# Machine-learning estimates for real and hypothetical materials

ML-r2SCAN with HSE06 band edges predicts that a N-for-O substitution in auric oxide (Au₂O₃) [#43] (remark: further charges may be stable) has a transition level above valence band (0/-1) of 2.07 eV.
ML-DFT (r2SCAN) predicts that a neutral O vacancy in SnNb3O8 [Pmmm] (O-rich) has a formation energy of 4.90 eV.
ML-r2SCAN+rVV10 predicts that the HfSiS/1L-WSSe (S side down) contact has a unrelaxed work of separation of 0.29 J/m².
ML-r2SCAN+rVV10 gives C₁₈H₈CoF₄N₂O₄ [#2] a hole mass of 18.9 m_e.
ML-HSE06 with spin-orbit coupling gives CdMg₂S₄Zn [#121] a predicted band gap of 3.47 eV.
ML-DFT (r2SCAN) predicts that the (0 1 1) facet of B₂BaIr₂ [#70] has a work function of 2.77 eV.
ML-r2SCAN+rVV10 with HSE06 band edges gives a tin dioxide (101) (P4₂/mnm)/germanium selenide (100) (Pnma) stack a valence offset (film less substrate) of -2.86 eV.
ML-r2SCAN+rVV10 predicts that the tantalum disulfide/1L-MoS₂ contact has a unrelaxed work of separation of 0.32 J/m².